Estimates from a network trained on simulations for materials that may not exist (not simulated directly):

Compound & Space group & System & Theory & Electron band mass [m0] \\
\hline
HgZn(SeCN)$_{4}$ & I$\bar{4}$ & - & ML-r2SCAN meta-GGA & 1.44 \\
Li$_{6}$Al$_{7}$In$_{3}$S$_{18}$ & P4mm & - & ML-r2SCAN meta-GGA & 0.46 \\
Mg$_{3}$Ga$_{2}$ZrO$_{8}$ & P2/m & carriers: electrons & ML-HSE06 with spin-orbit coupling where it matters, over all directions & 0.42 \\
CaReF$_{6}$ & R$\bar{3}$ & - & ML-r²SCAN+U & 16.5 \\